Surrogate-model predictions for real and hypothetical materials (not calculations)

| Crystal | Symmetry | Functional | Bulk elastic modulus [GPa] |
|---|---|---|---|
| SnZrPd6 | P4/mmm | ML-r²SCAN | 176 |
| Li4Fe3GaO8 | P-1, #2 | ML-r²SCAN | 136 |